1. (ZrO$_2$)$_{0.64}$(Ta$_2$O$_5$)$_{0.163}$(CaO)$_{0.198}$ glass: ML-r2SCAN with HSE06's shift (remark: a learned potential made the glass; this method failed a lab check) predicted optical band gap (Tauc) 4.99 eV
2. (BaO)$_{0.67}$(TiO$_2$)$_{0.231}$(Al$_2$O$_3$)$_{0.099}$ glass: ML-r2SCAN with HSE06's shift (remark: a learned potential made the glass; this method failed a lab check) predicted optical band gap (Tauc) 4.65 eV
3. amorphous Si27In43Te30: ML-r2SCAN with HSE06's shift (remark: a learned potential made the glass; this method failed a lab check) predicted optical band gap (Tauc) 0.45 eV
4. TeO$_2$–TiO$_2$ glass (56 mol% TeO$_2$, 44 mol% TiO$_2$): ML-r2SCAN with HSE06's shift (remark: a learned potential made the glass; this method failed a lab check) predicted optical band gap (Tauc) 3.59 eV
5. amorphous Si66B28Ge6 oxide: ML-r2SCAN with HSE06's shift (remark: a learned potential made the glass; this method failed a lab check) predicted optical band gap (Tauc) 7.00 eV
6. (ZrO$_2$)$_{0.658}$(Ta$_2$O$_5$)$_{0.195}$(Y$_2$O$_3$)$_{0.148}$ glass: ML-r2SCAN with HSE06's shift (remark: a learned potential made the glass; this method failed a lab check) predicted optical band gap (Tauc) 4.94 eV
7. (SiO$_2$)$_{0.675}$(B$_2$O$_3$)$_{0.212}$(P$_2$O$_5$)$_{0.073}$(Ga$_2$O$_3$)$_{0.04}$ glass: ML-r2SCAN with HSE06's shift (remark: a learned potential made the glass; this method failed a lab check) predicted optical band gap (Tauc) 7.12 eV
8. Si$_{0.63}$La$_{0.37}$O$_{1.68}$N$_{0.09}$ glass: ML-r2SCAN with HSE06's shift (remark: a learned potential made the glass; this method failed a lab check) predicted optical band gap (Tauc) 5.85 eV
9. Al$_{11}$Te$_{78}$Se$_{11}$ glass (at.%): ML-r2SCAN with HSE06's shift (remark: a learned potential made the glass; this method failed a lab check) predicted optical band gap (Tauc) 0.62 eV
10. amorphous Sb21Ge29Se50: ML-r2SCAN with HSE06's shift (remark: a learned potential made the glass; this method failed a lab check) predicted optical band gap (Tauc) 0.88 eV
11. (SiO$_2$)$_{0.839}$(MgO)$_{0.124}$(Al$_2$O$_3$)$_{0.036}$ glass: ML-r2SCAN with HSE06's shift (remark: a learned potential made the glass; this method failed a lab check) predicted optical band gap (Tauc) 6.90 eV
12. SiO$_2$–TiO$_2$ glass (61 mol% SiO$_2$, 39 mol% TiO$_2$): ML-r2SCAN with HSE06's shift (remark: a learned potential made the glass; this method failed a lab check) predicted optical band gap (Tauc) 4.68 eV
13. amorphous In24S34Te27Se15: ML-r2SCAN with HSE06's shift (remark: a learned potential made the glass; this method failed a lab check) predicted optical band gap (Tauc) 0.96 eV
14. amorphous Ti51In9Te40: ML-r2SCAN with HSE06's shift (remark: a learned potential made the glass; this method failed a lab check) predicted optical band gap (Tauc) 1.87 eV
15. amorphous Te34As26Se40: ML-r2SCAN with HSE06's shift (remark: a learned potential made the glass; this method failed a lab check) predicted optical band gap (Tauc) 0.96 eV
16. Hf$_{0.58}$Zr$_{0.2}$Sr$_{0.13}$Mg$_{0.09}$O$_{1.29}$N$_{0.32}$ glass: ML-r2SCAN with HSE06's shift (remark: a learned potential made the glass; this method failed a lab check) predicted optical band gap (Tauc) 3.88 eV